Estimates, from a fitted model

Columns: ML-estimated thermal conductivity [W m⁻¹ K⁻¹]; ML-estimated melting temperature [K]; ML-estimated Debye temperature Θ_D [K]; ML-estimated formation enthalpy [eV/atom]; ML-estimated shear modulus μ [GPa]
Ba0.3Sr0.7F2 3.4 1600 337 -4.2 30.9
NaMnMo0.1Si1.9O6 3.9 1500 567 -2.7 56
Nd3CoInS7 1.1 1600 268 -1.7 28.1
Zn0.37Fe0.63S 3.8 1400 306 -0.70 28.4
SiAg8Se6 0.25 1100 151 -0.23 12.5
RbCaBr3 0.8 970 161 -2.3 9.3
DySr4B3O10 1.5 1800 408 -3.3 40.1
Ga0.06P0.94 5.9 870 354 -0.08 21.6
PHIO3F3 1.1 420 220 -1.7 10.9
WAg2Cl6 1.0 690 144 -0.9 8.2
Rb2NaAg4I7 0.19 690 107 -0.9 6.1
ScFe5As3 3.1 1400 350 -0.43 55
AgGa2LiS4 1.9 1200 299 -0.9 22.3
Cd0.4Pb0.6S 0.70 1100 203 -0.59 24.7
Zn0.9Mg0.1Se [P6_3mc] 4.5 1600 269 -0.9 26.3
SmPdSb2 11 1500 229 -0.9 32.5